Read every value below as a machine-learned estimate of what the stated method would give, not as a calculation or measurement. Some random noise has been added.

The predicted pairing energy (isolated neutral defects minus neutral pair, positive if bound) for the nearest-neighbour configuration of a single Ag atom replacing W and the Li adatom in WSe2 monolayer, using ML-predicted HSE06, is about 1.9 eV.
The ML-predicted r2SCAN data give the film-substrate work of separation (including relaxation, with the impurity remaining on the surface where it is more stable) for the Co(0001)/TiO2(100) (rutile type) interface after the addition of 8.6 atoms/nm² of Cl (remark: not checked against measurements) as 0.2 J/m².
When Al substituting for Si where Zn meets Si(110) (remark: an idealized interface) is treated with ML-predicted r2SCAN, the segregation energy (dopant energy at the best interface site minus that inside the semiconductor) is -1.32 eV.
For a complex of a Sb atom occupying a Ge lattice site and a Ru atom occupying a Si lattice site (Sb_Ge–Ru_Si) in zinc-blende SiGe (F-43m, #216, ordered mixed crystal), the ML-predicted HSE06 binding energy (positive if they attract) (between neutral defects) is 1.6 eV.
With ML-predicted r2SCAN, the segregation energy (minimum dopant energy over interface sites minus its energy within the semiconductor) for substitutional P at the boundary between Si(001) and a film of La2O3 (remark: an idealized interface; a learned potential made the glass) is -0.5 eV.
Note on a vacancy of Ti next to Zr on Ti's site in tetragonal SrTiO3 (I4/mcm): Eb (positive = bound) for neutral defects with ML-predicted HSE06 is 0.1 eV.
When hafnium at a substitutional site next to palladium at a substitutional site in diamond-cubic germanium (Fd-3m, cubic) is treated with ML-predicted HSE06, the binding energy of the complex (positive means attraction) for neutral pair from neutral constituents is 1.3 eV.
For one Ga atom in place of a host Si atom at the interface of K on Si(111) (remark: an idealized interface), the dopant segregation energy (best interface site relative to the semiconductor interior, negative if the interface is preferred) at the ML-predicted r2SCAN level of theory is -0.6 eV.
The short answer is that the ML-predicted HSE06 neutral-interstitial binding energy for a cluster of four In substituted next to a vacancy in elemental silicon (Si) with the Hf_i defect attached is about 1.1 eV.
Based on ML-predicted r2SCAN, the best-site segregation energy (interface minus semiconductor interior) for Mg on the Ge sublattice at the plane of contact between RuO2 and Ge(001) (remark: an idealized interface) is estimated at -3.9 eV.
Result for Re_Ti-Cr_i in anatase (titanium dioxide), ML-predicted HSE06 level, binding energy (neutral defects, energy cost of separating the pair): 3.3 eV.
